# Surrogate-model predictions for materials that may not exist (not calculations)

P-6m2 WC(10-11) on R-3m BaSiF6(11-20)
functional: ML-r2SCAN+rVV10 with HSE06 band edges
remark: this method failed a lab check
n-SBH: 3.3 eV